About these data: all values are estimated by a machine-learned model of the named method and are neither calculated nor measured. Some random noise has been added.

For the nearest-neighbour pair of Ru at an interstitial site and In at a site normally held by Ga in zinc-blende GaAs, the pair binding energy (energy of the isolated neutral defects minus that of the neutral pair) at the estimated HSE06 level of theory is 0.6 eV.
Within estimated HSE06, the pair binding energy for one Co atom adsorbed on the sheet paired with a single Cr adatom at nearest-neighbour distance in monolayer WSe2 (remark: all defects neutral) comes to about 1.8 eV.
The neutral binding energy (referenced to the two isolated neutral defects, positive if pairing is favoured) that estimated HSE06 assigns to As substituting for Ti with a single Bi atom replacing O as its nearest neighbour in SrTiO3 (I4/mcm) is 2.31 eV.
Next is the F_C substitutional defect next to one Br atom in place of a host C atom in 3C-SiC (remark: all defects neutral), where estimated HSE06 puts the defect-pair binding energy at about 2.3 eV.
Question: For one Y atom in place of a host La atom paired with Ga substituting for La at nearest-neighbour distance in LaAlO3 (R-3c), what is the pair dissociation energy (energy needed to split the neutral pair into isolated neutral defects) in estimated HSE06? Answer: 0.85 eV.
